Moreover, ErZn5SbRu has an ML-estimated heat of formation of -0.33 eV per atom.